ML estimates.

[ML-r²SCAN+rVV10 with HSE06 band edges] gallium(II) sulfide (GaS) (P-6m2, hexagonal), interstitial hydrogen atom, at the defect's most favorable μ limit (remark: further charges may be stable): ΔH_f (E_F = E_VBM + E_g/2) = 1.91 eV
[ML-r2SCAN] Tl2Se2O7 (P1): static dielectric constant ε_0 = 13.4
[ML-r2SCAN] GeHgK2Se4 (I-42m, tetragonal): directionally averaged lattice thermal conductivity κ_l at room temperature for a monoisotopic composition (Peierls–Boltzmann equation, r2SCAN) = 0.81 W/(m·K)
[ML-r2SCAN] Ga6Rh7Sc4 (Im-3m, cubic) (remark: without LO-TO splitting): ω_max(Γ) = 254 cm^-1
[ML-r2SCAN] Sr5Al4Tl5ZnAg3 (P4/mmm): G = 21.4 GPa
[ML-r2SCAN] amorphous As68Al32 oxynitride with 20% N (remark: a learned potential made the glass): per-atom formation energy = -1.93 eV per atom
[ML-r²SCAN+rVV10] La2CoH2 (I4/mmm): bulk elastic modulus = 55 GPa
[ML-r²SCAN+rVV10] double-layer GeP2S6 (remark: this method failed a lab check): W_sep = 0.259 J/m^2
[ML-r²SCAN+rVV10] BrFr2I5Np (I4mm, tetragonal): conduction-band effective mass = 10.5 m0
[ML-GW (G₀W₀@r²SCAN)] lithium sodium tetraborate (NaLiB4O7) (Fdd2, orthorhombic): estimated bandgap energy = 9.74 eV
[ML-HSE06 + spin-orbit coupling] In0.5625Al0.3125Ga0.125P/In0.5Al0.5As0.8125Sb0.1875 on GaSb(001) (remark: this method failed a lab check): conduction band offset of In0.5Al0.5As0.8125Sb0.1875 with respect to In0.5625Al0.3125Ga0.125P = -0.11 eV
[ML-r²SCAN+rVV10] double-layer ThBrTe4 (remark: this method failed a lab check): W_sep = 0.286 J/m^2